Sm3MnGaTe7 (No. 173), T = 300 K by ML-DFT-r2SCAN → percentage contribution of four-phonon processes to the scattering of heat-carrying phonons 6.1
GeW2O8 (No. 198) by ML-DFT-r2SCAN → unsigned hydrostatic piezo coefficient d_h 0.03 pC/N